| Formula | Functional | Remark | Schottky barrier Φ_n [eV] |
|---|---|---|---|
| Pr₂O₂Te(103) [I4/mmm] contacted by Ti₆O(101̄1) [P3̄1c] | ML-r²SCAN+rVV10 with HSE06 band edges | this method failed a lab check; 4f levels left out | 0.39 |
| KH(100) [Fm3̄m] contacted by PtCoO₂(0001) [R3̄m] | ML-r²SCAN+rVV10 with HSE06 band edges | this method failed a lab check | 0.49 |
| SiSe₂(110) [Ibam] contacted by WSi₂(110) [I4/mmm] | ML-r²SCAN+rVV10 with HSE06 band edges | this method failed a lab check | 0.46 |
| Zr₃GeO₈(001) [I4̄2m] contacted by AuZn(110) [Pm3̄m] | ML-r²SCAN+rVV10 with HSE06 band edges | this method failed a lab check | 1.39 |
| GaP(100) [F4̄3m] contacted by BaPd(010) [Cmcm], lattice match 3 | ML-r²SCAN+rVV10 with HSE06 band edges | this method failed a lab check | 1.32 |
| La₂Hf₂O₇(110) [Fd3̄m] contacted by Cr₃C₂(100) [Pnma] | ML-r²SCAN+rVV10 with HSE06 band edges | this method failed a lab check | 2.01 |
| B(111) [Fd3̄m] contacted by In(101) [I4/mmm], lattice match 3 | ML-r²SCAN+rVV10 with HSE06 band edges | this method failed a lab check | 2.16 |
| Cs₂ZrCl₆(111) [Fm3̄m] contacted by RuAl(110) [Pm3̄m] | ML-r²SCAN+rVV10 with HSE06 band edges | this method failed a lab check | 0.98 |
| P-6m2 MoC(11-20) on C2/c Bi2Se3O10(110) | ML-r²SCAN+rVV10 with HSE06 band edges | this method failed a lab check | 1.60 |
| MgPSe₃(0001) [R3̄] contacted by Tl(0001) [P6₃/mmc] | ML-r²SCAN+rVV10 with HSE06 band edges | this method failed a lab check | 0.49 |
| MgAl₂C₂(0001) [P3̄m1] contacted by PaN(110) [Fm3̄m] | ML-r²SCAN+rVV10 with HSE06 band edges | this method failed a lab check | 1.25 |
| Pm-3m Fe4N(110) on I41/amd YVO4(100) | ML-r²SCAN+rVV10 with HSE06 band edges | this method failed a lab check | 0.47 |
| Pm-3m YZn(110) on P21/c BaO2H2(001) | ML-r²SCAN+rVV10 with HSE06 band edges | this method failed a lab check | 1.42 |
| SrCaSn(001) [Pnma] contacted by Pd₄Se(100) [P4̄2₁c] | ML-r²SCAN+rVV10 with HSE06 band edges | this method failed a lab check | 0.58 |
| Zn₂SnO₄(011) [Imma] [spinel (111)] contacted by NbSi₂(101̄0) [P6₂22], lattice match 2 | ML-r²SCAN+rVV10 with HSE06 band edges | this method failed a lab check | -0.17 |
| HfSiO₄(110) [I4₁/amd] contacted by PtSe₂(0001) [P3̄m1], lattice match 2 | ML-r²SCAN+rVV10 with HSE06 band edges | this method failed a lab check | 2.73 |